Estimated by a model fitted to DFT

[ML-predicted HSE06] fluorite CeO2, carbon replacing an oxygen atom next to tungsten on the cerium site: binding energy (attraction positive) for C_O(-2) + W_Ce(0) → C_O–W_Ce(-2) = 1.37 eV
[estimated HSE06] Hf0.5Zr0.5O2 in hafnia's polar orthorhombic form, with Hf and Zr in alternate (001) planes, Lu occupying one Hf site and a single Ti atom replacing Hf side by side: fixed-charge binding energy (q = -2) = -0.12 eV
[ML-estimated HSE06] sinoite (Si2N2O), Mg_Si substitution beside substitutional F on the O sublattice: energy lowering upon pairing, F_O(+1) + Mg_Si(0) → F_O–Mg_Si(+1) = 1.58 eV
[estimated HSE06] monoclinic ZrO2 in P21/c, extra Co atom between lattice sites with one Li atom in an interstitial position as its nearest neighbour: energy released by the reaction Co_i(+2) + Li_i(+1) → Co_i–Li_i(+3) = -0.24 eV
[ML-HSE06] diamond-cubic Ge in Fd-3m, nearest-neighbor pair of interstitial F and Au at a Ge site: stabilization energy of the pair in Au_Ge(-1) + F_i(+1) → Au_Ge–F_i(0) = 0.68 eV
[estimated HSE06] 4H-SiC, complex of fluorine substituting for carbon and magnesium at a silicon site: pair binding energy for a Fermi level at mid-gap = 3.4 eV
[ML-predicted HSE06] monoclinic HfO2, interstitial C and Ba on the Hf sublattice side by side: binding energy for Ba_Hf(-2) + C_i(-1) → Ba_Hf–C_i(-3) = 0.29 eV
[estimated HSE06] InGaZnO4 in P2/m, Al on Zn's site next to interstitial Fe, an ordered alloy: pair binding energy at total charge +3 = -0.82 eV
[ML-estimated HSE06] zincite (ZnO), Ga substituting for O with substitutional Y on the Zn site as its nearest neighbour: complex binding energy, Ga_O(+3) + Y_Zn(+1) → Ga_O–Y_Zn(+4) = -1.14 eV
[estimated HSE06] cassiterite (SnO2), 1NN complex of the As_O substitutional defect with Re occupying one Sn site: binding energy (positive if they attract) (As_O(+5) + Re_Sn(+3) → As_O–Re_Sn(+8)) = -3.27 eV
[ML-estimated HSE06] θ-Al2O3 in C2/m, Ge_Al substitution beside gallium in place of one aluminum atom: binding energy (positive if they attract) (Ga_Al(0) + Ge_Al(-1) → Ga_Al–Ge_Al(-1)) = 0.03 eV
[surrogate HSE06] zinc-blende GaAs, first-neighbour pair formed by a single F atom replacing As and the Al_Ga substitutional defect: defect-pair binding energy for Al_Ga(0) + F_As(+2) → Al_Ga–F_As(+2) = 0.35 eV
[ML-estimated HSE06] hafnon (HfSiO4), complex of aluminum replacing a silicon atom and hafnium at an oxygen site: binding energy of the complex formed via Al_Si(-1) + Hf_O(-2) → Al_Si–Hf_O(-3) = -0.78 eV
[ML-predicted HSE06] alpha-quartz SiO2, single B atom replacing Si paired with an interstitial O atom at nearest-neighbour distance: binding energy of the complex formed via B_Si(0) + O_i(0) → B_Si–O_i(0) = 1.99 eV
[surrogate HSE06] zinc-blende InP in F-43m, Si replacing an In atom beside As replacing an In atom: binding energy (positive if they attract) (As_In(0) + Si_In(+1) → As_In–Si_In(+1)) = 0.19 eV
[ML-estimated HSE06] C in Fd-3m, B_C substitution next to a Sc_C substitution: equilibrium binding energy at the conduction band's bottom = -2.82 eV
[ML-HSE06] α-quartz GeO2 in P3121, interstitial Cr next to interstitial K: stabilization energy of the pair in Cr_i(+1) + K_i(+1) → Cr_i–K_i(+2) = -0.42 eV
[ML-HSE06] diamond cubic Si in Fd-3m, N_i-Na_i complex: binding energy (positive if they attract) (N_i(0) + Na_i(+1) → N_i–Na_i(+1)) = 0.6 eV
[ML-HSE06] bixbyite In2O3, Li at a site normally held by In with Li at an interstitial site as its nearest neighbour: binding energy associated with Li_In(-2) + Li_i(+1) → Li_In–Li_i(-1) = 1.53 eV
[estimated HSE06] rhombohedral LaAlO3 in R-3c, complex of the P-on-Al substitution and Mg at a site normally held by Al at nearest-neighbour separation: binding energy, neutral complex from neutral partners = 4.06 eV
[ML-HSE06] cubic Y2O3 in Ia-3, Mn on the Y sublattice next to the Li_i defect: neutral-state association energy = 3.64 eV
[ML-predicted HSE06] molybdenite (MoS2) in P63/mmc, Sr on Mo's site next to W on Mo's site: reaction energy gain for Sr_Mo(0) + W_Mo(0) → Sr_Mo–W_Mo(0) = 0.12 eV
[ML-estimated HSE06] β-Si3N4, nearest-neighbour pair of an interstitial Li atom and one In atom in place of a host Si atom: neutral binding energy = 5.51 eV
[ML-estimated HSE06] rock-salt MgO, C on O's site next to a vacancy of O: binding energy (attraction positive) for C_O(-1) + v_O(+1) → C_O–v_O(0) = 1.13 eV